Calculated results with some random noise added

Compound; Symmetry; Case; Theory; Remark; Result
4H-SiC; -; substitutional Cl impurity at the C site paired with a substitutional B impurity at the Si site; approximate hybrid DFT (HSE06); -; (2+/+) level relative to the valence band maximum 2.02 eV
w-AlN; -; substitutional Li impurity at the Al site paired with a substitutional Be impurity at the Al site; approximate hybrid DFT (HSE06); -; (2-/3-) level relative to the valence band maximum 2.64 eV
diamond cubic Si; Fd-3m; Zn on Si's site next to interstitial Cu; approximate hybrid DFT (HSE06); -; (0/-) level relative to the valence band maximum 0.25 eV
monoclinic HfO2; -; native O interstitial paired with a substitutional Ti impurity at the Hf site; approximate hybrid DFT (HSE06); -; (2-/3-) level relative to the valence band maximum 4.4 eV
hexagonal La2O3; P-3m1; O vacancy; approximate hybrid DFT (HSE06); -; (0/2-) level relative to the valence band maximum 4.9 eV
HfZrO4; Pc; substitutional Ta impurity at the Hf site paired with a substitutional Mg impurity at the Hf site, atomically ordered alloy; approximate hybrid DFT (HSE06); -; (0/-) level relative to the valence band maximum 0.95 eV
β-Si3N4; -; substitutional Ti impurity at the Si site paired with Si on the N site; approximate hybrid DFT (HSE06); -; (+/0) level relative to the valence band maximum 2.16 eV
monoclinic ZrO2; P21/c; substitutional Ti impurity at the Zr site paired with a substitutional Si impurity at the Zr site; approximate hybrid DFT (HSE06); "some electrons of Si_Zr–Ti_Zr(-2) may be the host's own; some electrons of Si_Zr–Ti_Zr(-3) may be the host's own"; (2-/3-) level relative to the valence band maximum 5.6 eV
α-CaF2; -; substitutional Y impurity at the Ca site paired with a substitutional O impurity at the F site; approximate hybrid DFT (HSE06); the host may rearrange around O_F–Y_Ca(-2); (0/2-) level relative to the valence band maximum 9.31 eV
α-Al2O3; R-3c; Hf on Al's site next to a vacancy of O; approximate hybrid DFT (HSE06); -; (2-/3-) level relative to the valence band maximum 7.26 eV
zinc-blende SiGe; -; substitutional Ga impurity at the Si site paired with a substitutional Ga impurity at the Si site, atomically ordered alloy; approximate hybrid DFT (HSE06); -; (-/2-) level relative to the valence band maximum 0.09 eV
zinc-blende ZnS; F-43m; Al on Zn's site next to a vacancy of S; approximate hybrid DFT (HSE06); -; (+/-) level relative to the valence band maximum 2.92 eV